Estimates from a network trained on simulations for materials that may not exist:

compound, symmetry, case, theory, remark, formation energy with the Fermi level at midgap [eV]
MoO3, "P-1, No. 2", "molybdenum vacancy, in the growth regime where the defect forms most readily", ML-r²SCAN with HSE06 band edges, further charges may be stable, 6.96
Na5WSbSe2S6, "I-4, No. 82", "sulfur vacancy, in the growth regime where the defect forms most readily", ML-r²SCAN with HSE06 band edges, further charges may be stable, 1.03
HfSe2, "P-3m1, No. 164", "scandium substitutional on hafnium, in the growth regime where the defect forms most readily", ML-r²SCAN+rVV10 with HSE06 band edges, further charges may be stable, 0.02
SnTe, "Pnma, No. 62", "tellurium vacancy, in the growth regime where the defect forms most readily", ML-r²SCAN+rVV10 with HSE06 band edges, further charges may be stable, 1.45
LaAlGeO5, "C2/c, No. 15", "germanium-on-lanthanum antisite defect, in the growth regime where the defect forms most readily", ML-r²SCAN with HSE06 band edges, further charges may be stable, 2.29
CdGa4As4S, "R3m, No. 160", "cobalt substitutional on cadmium, in the growth regime where the defect forms most readily", ML-r²SCAN with HSE06 band edges, further charges may be stable, 0.64
SnS2, "R-3m, No. 166", "nitrogen substitutional on sulfur, in the growth regime where the defect forms most readily", ML-r²SCAN+rVV10 with HSE06 band edges, further charges may be stable, 3.19
Cd3ZnTe4, P-43m, "Sc on Zn's site, in the growth that favours it most", ML-r²SCAN+rVV10 with HSE06 band edges, further charges may be stable, 0.66
Ra3Mo2S8O9, "Fddd, No. 70", "bromine substitutional on oxygen, in the growth regime where the defect forms most readily", ML-r²SCAN+rVV10 with HSE06 band edges, further charges may be stable, 1.81
Ga3AlAs4, "P-43m, No. 215", "titanium substitutional on aluminum, in the growth regime where the defect forms most readily", ML-r²SCAN with HSE06 band edges, further charges may be stable, 1.65
SrGa2As2, "P2/m, No. 10", "carbon substitutional on arsenic, in the growth regime where the defect forms most readily", ML-r²SCAN with HSE06 band edges, further charges may be stable, 1.78
La4InGaAg2S10, "R-3, No. 148", "chlorine substitutional on sulfur, in the growth regime where the defect forms most readily", ML-r²SCAN+rVV10 with HSE06 band edges, further charges may be stable, 0.34